Estimated by a model fitted to DFT

surrogate HSE06 predicts that a N–Li defect pair (N_Si–Li_i) in zincblende SiGe (F-43m) (modeled as an ordered alloy) has a binding energy (positive = bound) for N_Si⁰ + Li_i⁺ ⇌ (N_Si-Li_i)⁺ of 0.27 eV.
ML-HSE06 predicts that Al on Zr's site next to a vacancy of Zr in monoclinic ZrO2 (P21/c) has a binding energy (positive = bound) for Al_Zr⁰ + V_Zr⁰ ⇌ (Al_Zr-V_Zr)⁰ of 1.09 eV.
estimated HSE06 gives Cd on Hf's site next to La on Si's site in HfSiO4 (I41/amd) a binding energy (positive = bound) for Cd_Hf⁰ + La_Si²⁺ ⇌ (Cd_Hf-La_Si)²⁺ of 1.11 eV.
estimated HSE06 predicts that Ti on B's site next to interstitial N in BN (F-43m) has a binding energy (positive = bound) for Ti_B⁺ + N_i⁰ ⇌ (Ti_B-N_i)⁺ of 1.17 eV.
estimated HSE06 gives a vacancy of S next to interstitial K in 2H-MoS2 (P63/mmc) a binding energy (positive = bound) for V_S⁰ + K_i⁺ ⇌ (V_S-K_i)⁺ of 0.39 eV.
ML-estimated HSE06 predicts that an As–Ni defect pair (As_Al–Ni_i) in alpha-alumina (R-3c) has a binding energy (positive = bound) for As_Al²⁻ + Ni_i⁰ ⇌ (As_Al-Ni_i)²⁻ of 1.41 eV.
ML-estimated HSE06 predicts that La on Hf's site next to Li on Hf's site in monoclinic HfO2 (P21/c) has a binding energy (positive = bound) for Fermi level at the host's own trapped hole's level of 0.97 eV.
estimated HSE06 predicts that Ge on Al's site next to Sn on Al's site in rhombohedral LaAlO3 (R-3c) has a binding energy (positive = bound) for Ge_Al⁰ + Sn_Al⁰ ⇌ (Ge_Al-Sn_Al)⁰ of 0.12 eV.